# Learned estimates of DFT results for materials that may not exist (not calculations)

Ni2B on Si(111), with segregated Sr
functional: ML-r²SCAN with HSE06 band edges
remark: this method failed a lab check
Schottky barrier height for electrons: 0.41 eV